formula; space group; case; functional; remark; result
Ni2PtGeN; #11; -; ML-DFT-HSE06; -; predicted band gap 0.0 eV
LaAl3O4; #194; -; ML-r2SCAN+rVV10; -; shear modulus 71 GPa
Sr2InNbO6; P21/c; O vacancy; ML-DFT-HSE06; further charges may be stable; transition level above valence band (0/-1) 4.5 eV
Al0.125Ga0.875N–In0.125Al0.8125Ga0.0625N heterointerface, pseudomorphic on In0.125Ga0.875N(0001); -; -; ML-HSE06+SOC; this method failed a lab check; hole barrier from the first layer into the second 0.3 eV
NaZn3Be3(BO3)3F4; R3m; -; ML-DFT-r2SCAN; -; electronic permittivity 2.5
Nb4BBi2; #87; (001) face; ML-r2SCAN+rVV10; -; work function 4.3 eV
Sr6Bi4B7C7; P3m1; (01-12) surface; ML-DFT-r2SCAN; -; work function 3.3 eV
crystalline Mo3Pt gate on a-ZrO2; -; -; ML-DFT-r2SCAN; a learned potential made the glass; unrelaxed work of separation 3.0 J/m²
K (100) on top of SrO (100); -; -; ML-r2SCAN+rVV10 with HSE06 band edges; this method failed a lab check; electron barrier 1.2 eV
Mo3SiBi4; #187; -; ML-DFT-r2SCAN; -; shear modulus 26 GPa
fcc Pd; -; Zn as a dilute alloying solute; ML-DFT-r2SCAN; -; heat of solution from its element -1.5 eV
Co2AlSi2 (0001) on top of MgO (100); -; -; ML-r2SCAN+rVV10 with HSE06 band edges; this method failed a lab check; electron barrier 3.1 eV
K2UHg2P6S15; P21/c; -; ML-r2SCAN+rVV10; -; hole mass 12 m_e
HfVNi2Cu2Al2; #115; -; ML-DFT-r2SCAN; -; formation energy -0.4 eV per atom
Nb5NiSn3; Immm; -; ML-DFT-PBEsol; -; bulk modulus 167 GPa
TiCa gate on a-ZrO2, interfacial oxygen 4.5 nm⁻²; -; -; ML-DFT-r2SCAN; "a learned potential made the glass; this method failed a lab check"; effective work function 3.5 eV
Ta2N (10-10) on top of SiC2N4 (111); -; -; ML-r2SCAN+rVV10 with HSE06 band edges; this method failed a lab check; electron barrier 2.6 eV
amorphous SiO2/HfO2 interface modified by an oxide layer of 75 at.% Na and 25 at.% V on a cation basis; -; -; ML-DFT-r2SCAN; "a learned potential made the glass; this method failed a lab check; the HfO2 is largely crystalline"; threshold shift -1.34 V
Li2ZnSnTe3S; #8; -; ML-r2SCAN+rVV10; without LO-TO splitting; highest zone-center phonon 392 cm⁻¹
SrCuSF; #129; H_i defect; ML-r2SCAN with HSE06 band edges; further charges may be stable; transition level above valence band (0/-1) 1.6 eV
CoSi2 (111) on top of As2Se3 (010); -; -; ML-r2SCAN+rVV10 with HSE06 band edges; this method failed a lab check; electron barrier 1.2 eV
Sb (0001)–Zr-terminated SrZrO3 (101) interface; -; -; ML-r2SCAN+rVV10 with HSE06 band edges; -; electron barrier 2.8 eV
V2C/c-BN (110) metal-semiconductor junction; -; -; ML-r2SCAN with HSE06 band edges; this method failed a lab check; electron barrier 3.0 eV
SrBa3As; P4mm; -; ML-DFT-r2SCAN; -; plasma frequency 1.2 eV